# Estimates from a network trained on simulations for real and hypothetical materials (not simulated directly)

Task: estimate the ML-r2SCAN+U result for In₈Mn₃O₁₆Sr [P-4m2, tetragonal].
Answer: G 52 GPa

Q: What does an ML model of a learned potential give for non-crystalline S₈₂Sb₁₀Ge₈?
A: The density ρ is 2.61 g/cm3.

Q: What does ML-r2SCAN meta-GGA give for the (010) As₃Cu₂Li₃Sr₂ surface [P1, triclinic]?
A: The surface energy is 0.76 J/m^2.

Task: estimate the ML-r2SCAN meta-GGA result for AcB₂LaO₆ [Fm-3m, cubic] (temperature: 300).
Answer: average LTC at 300 K excluding isotope scattering, from r2SCAN Boltzmann transport calculations 2.76 W/(m K)

Task: estimate the ML-r2SCAN+rVV10 result for SiTe₃Tl₂ [P4/nmm, tetragonal].
Answer: electron effective mass 0.33 m0

Q: What does ML-HSE06 hybrid DFT give for substitutional F on the O site (F_O) in HfO₈Sn₃ [Immm, orthorhombic] (remark: further charges may be stable)?
A: The ε(+/0) − Ev is 3.49 eV.

Q: What does ML-HSE06 hybrid DFT give for interstitial H in Nb2S9 [P-1] (remark: further charges may be stable)?
A: The ε(+/0) − Ev is 0.30 eV.

Q: What does ML-HSE06+SOC give for the junction between GaAs₁₋ₓSbₓ (x = 0.5625) and InAs grown on InAs(110) (remark: this method failed a lab check)?
A: The conduction band step from GaAs₀.₄₃₇₅Sb₀.₅₆₂₅ to InAs is -0.36 eV.

Q: What does ML-r2SCAN+rVV10 give for BiCuSe₂ [P3m1, trigonal]?
A: The bulk modulus B is 64 GPa.

Q: What does ML-RPBE give for the (104) Al₄Co₃Fe surface [P4/mmm, tetragonal]?
A: The CO adsorption energy using the revised PBE functional of Hammer, Hansen and Nørskov is -1.92 eV.

Q: What does ML-r2SCAN+rVV10 with HSE06 band edges give for substitutional K on the Ba site (K_Ba) in B₂BaSe₄ [Cccm, orthorhombic] (at the chemical potential limit most favorable to the defect) (remark: further charges may be stable)?
A: The E_form (EF at midgap) is -0.07 eV.

Q: What does ML-r2SCAN meta-GGA give for the (10-11) surface of TiIrCu [P63/mmc]?
A: The work function Φ is 4.15 eV.

Task: estimate the ML-r2SCAN meta-GGA result for the (10-1) Li₂MnNi₂O₆Zn surface [C2/m, monoclinic].
Answer: surface energy 0.99 J/m^2

Task: estimate the ML-r2SCAN+U and HSE06 result for Ca₇O₃₂TlW₈ [P-4, tetragonal].
Answer: total (electronic + ionic) dielectric constant 14.0

Q: What does ML-HSE06+SOC give for the junction between InₓAl₁₋ₓAs (x = 0.125) and Si₀.₂₅Ge₀.₆₈₇₅Sn₀.₀₆₂₅ grown on Si₀.₇₅Ge₀.₂₅(110) (remark: this method failed a lab check)?
A: The conduction band step from In₀.₁₂₅Al₀.₈₇₅As to Si₀.₂₅Ge₀.₆₈₇₅Sn₀.₀₆₂₅ is 0.03 eV.

Q: What does ML-r2SCAN meta-GGA give for Co₂Ni₂Sc₂Ti₃ [P1, triclinic]?
A: The enthalpy of formation is -0.29 eV/atom.

Task: estimate the ML-r2SCAN meta-GGA result for F₄PbTl₂ [I4/mmm, tetragonal].
Answer: hole effective mass mp* 1.11 m0

Task: estimate the ML-r2SCAN meta-GGA result for ScInTe3 [Cmc21].
Answer: enthalpy of formation -0.91 eV/atom

Task: estimate the ML-r2SCAN+rVV10 result for P4/nmm SnO(001) on Immm K2PtS2(011) (remark: this method failed a lab check).
Answer: ideal work of separation (W_sep) 0.27 J/m^2

Q: What does ML-HSE06 hybrid DFT give for cesium hexafluoroscandate [P2₁/c, monoclinic]?
A: The estimated bandgap is 8.54 eV.

Task: estimate the ML-r2SCAN with HSE06's shift result for non-crystalline Si₀.₈₅Al₀.₁₅O₀.₇₉N₀.₇₆ (remark: a learned potential made the glass; this method failed a lab check).
Answer: estimated Tauc band gap 5.23 eV

Q: What does ML-r2SCAN meta-GGA give for a film of PtGe₂ on 6H-SiC(000-1)?
A: The interface energy is 1.34 J/m^2.

Q: What does ML-HSE06 hybrid DFT give for KMgSiTe₃ [P2₁/c, monoclinic]?
A: The estimated bandgap is 2.60 eV.

Task: estimate the ML-r2SCAN+rVV10 with HSE06 band edges result for Sn(100) bonded to corundum-type In₂O₃(0001).
Answer: n-SBH -0.49 eV